Compound  Symmetry  Theory  Result
La12Nb6V6Ru3Rh10  I-4m2  ML-r2SCAN  plasma frequency 2.0 eV
Y2Rh2Ir3Pt4  Fmmm  ML-r2SCAN  plasma frequency 3.9 eV
Pt2CuGe  Fm-3m  ML-r2SCAN  plasma frequency 7.1 eV
Ni5SbTe8  Cm  ML-r2SCAN  plasma frequency 3.0 eV
Cd35Ga5Cu2Pt14  Pbam  ML-r2SCAN  plasma frequency 4.0 eV
Ni4Sn3Pd2  I4/mmm  ML-r²SCAN, from the Fermi surface  mean plasma frequency 4.9 eV
Ca2ScPt2  C2/c  ML-r2SCAN  plasma frequency 2.6 eV
HfCo6Ge6  P6/mmm  ML-r2SCAN  plasma frequency 3.0 eV
TiNbVZr  F-43m  ML-r2SCAN  plasma frequency 3.7 eV
Zr3Zn2In  P4/mmm  ML-r2SCAN  plasma frequency 3.5 eV
Y12Sc21Ag16Rh7  C2/m  ML-r2SCAN  plasma frequency 1.8 eV
Sn3Ni2As  P4/mmm  ML-r2SCAN  plasma frequency 5.8 eV
Rb4KCd3F12  Im-3m  ML-r2SCAN  plasma frequency 1.0 eV
Zr2SbPRh2  P4/m  ML-r2SCAN  plasma frequency 2.6 eV
Zr5AuSb3  P63/mcm  ML-r2SCAN  plasma frequency 2.7 eV
Cu2Au4AlSb  R-3m  ML-r2SCAN  plasma frequency 6.4 eV
Np6SbIr2Se18  C2/m  ML-r²SCAN+rVV10  plasma frequency 0.9 eV
Sr3Mg7Ag4  P63/m  ML-r2SCAN  plasma frequency 3.8 eV
Ce6Sn2SbSe3  C2/m  ML-r²SCAN+rVV10  plasma frequency 1.4 eV
Zr4PdPt  Cmmm  ML-r2SCAN  plasma frequency 4.2 eV
W2AlSi3  P4mm  ML-r2SCAN  plasma frequency 3.7 eV
Ca4Zn3In  Cm  ML-r2SCAN  plasma frequency 3.5 eV
SrBeSb  P63/mcm  ML-r²SCAN+rVV10  plasma frequency 2.5 eV
MoPd4Pt5  P4/mmm  ML-r2SCAN  plasma frequency 5.7 eV
ZnRuGa  C2/m  ML-r2SCAN  plasma frequency 4.0 eV
CaFeO3  P63/mmc  ML-r²SCAN+U  plasma frequency 1.8 eV
ordered VTe0.5Se1.5  Pm  ML-r²SCAN+rVV10  plasma frequency 2.1 eV
UHfTa2C4  R3m  ML-r2SCAN  plasma frequency 3.3 eV
La5PdGa4  P4/mmm  ML-r2SCAN  plasma frequency 3.2 eV
Na3LaTe4  I4/mmm  ML-r²SCAN+rVV10  plasma frequency 3.9 eV
CuPt3  C2/m  ML-r2SCAN  plasma frequency 5.9 eV
Rh2Ge3  C2/m  ML-r2SCAN  plasma frequency 3.7 eV